Surrogate-model predictions for materials that may not exist (not first-principles results):

crystal & case & method & remark & result \\
\hline
YTe deposited on InP(100) & - & ML-r2SCAN with HSE06 band edges & this method failed a lab check & φ_Bn 0.1 eV \\
chalcopyrite AgAlTe2 & Te-on-Al antisite & ML-r2SCAN+rVV10 with HSE06 band edges & further charges may be stable & E(0/-) - E_VBM 1.0 eV \\